1. SrZnSnAu₆ (No. 59): ML-DFT (r2SCAN) energy of formation -0.35 eV per atom
2. In2Ga3Fe2Ni3Sn10Sb15 (P3m1): ML-r²SCAN+rVV10 energy of formation -0.05 eV per atom